Estimated by a model fitted to DFT

{"compound": "bixbyite In2O3", "space_group": "Ia-3", "system": "Ta on In's site next to interstitial O", "method": "surrogate HSE06", "binding energy of the complex for (Ta_In–O_i)⁰ formed from Ta_In⁺² + O_i⁻² (positive means attraction) [eV]": 2.27}
{"compound": "4H-silicon carbide", "space_group": "No. 186", "system": "B dopant on a Si site complexed with a Te dopant on a Si site", "method": "ML-HSE06", "binding energy of the complex for (B_Si–Te_Si)⁺¹ formed from B_Si⁻¹ + Te_Si⁺² (positive means attraction) [eV]": 1.1}
{"compound": "wurtzite GaN", "space_group": "P63mc", "system": "interstitial Be next to interstitial Be", "method": "ML-HSE06", "binding energy of the complex for Fermi energy at the valence band edge (positive means attraction) [eV]": -1.53}
{"compound": "wurtzite ZnO", "space_group": "P63mc", "system": "As on O's site next to Sr on Zn's site", "method": "ML-estimated HSE06", "binding energy of the complex for (As_O–Sr_Zn)⁺³ formed from As_O⁺³ + Sr_Zn⁰ (positive means attraction) [eV]": 0.68}
{"compound": "α-quartz silicon dioxide", "system": "C dopant on an O site complexed with a Fe dopant on a Si site", "method": "ML-HSE06", "binding energy of the complex for (C_O–Fe_Si)⁺¹ formed from C_O⁺² + Fe_Si⁻¹ (positive means attraction) [eV]": 4.54}
{"compound": "diamond cubic silicon", "space_group": "No. 227", "system": "Pt at a substitutional site complexed with Cu in an interstitial position", "method": "ML-estimated HSE06", "binding energy of the complex for (Pt_Si–Cu_i)⁻¹ formed from Pt_Si⁻¹ + Cu_i⁰ (positive means attraction) [eV]": 1.05}
{"compound": "hexagonal lanthanum(III) oxide", "system": "P dopant on a La site complexed with an Y dopant on a La site", "method": "ML-HSE06", "binding energy of the complex for (P_La–Y_La)⁰ formed from P_La⁰ + Y_La⁰ (positive means attraction) [eV]": 0.22}
{"compound": "rutile germanium oxide", "space_group": "No. 136", "system": "C dopant on a Ge site complexed with a Sr dopant on a Ge site", "method": "ML-estimated HSE06", "binding energy of the complex for (C_Ge–Sr_Ge)⁺¹ formed from C_Ge⁰ + Sr_Ge⁺¹ (positive means attraction) [eV]": 1.77}